A fitted model's guesses for materials that may not exist:

Task: estimate the ML-r²SCAN+rVV10 result for cubic SrPd2(100)/rhombohedral Ni3S2(10-11) (remark: this method failed a lab check).
Answer: interfacial work of separation 2.00 J/m^2